Machine-learning estimates

According to ML-r²SCAN+rVV10, RbTaW2Se6 (space group P-62m) has a bulk modulus K of 41.5 GPa.
At the ML-DFT-r2SCAN level, the Er2Au5F21 (102) surface (space group P2/c) shows a surface energy σ of 0.31 J/m².
According to ML-r²SCAN+rVV10 with HSE06 band edges, Cr_Ti in Mg2TiS4 (space group Imma) (remark: further charges may be stable) has an acceptor level (-/0) above Ev of 0.95 eV.
According to ML-DFT-r2SCAN, YAgOTe (space group P4/nmm) has an ε∞ of 7.72.